1. Cmcm SrSn (010) deposited on Fd-3m Si (100), lattice match 2: ML-r²SCAN+rVV10 (remark: this method failed a lab check) work of separation 1.3 J/m²
2. Ti8FeAu3(110) surface [#123]: ML-r²SCAN work function 4.1 eV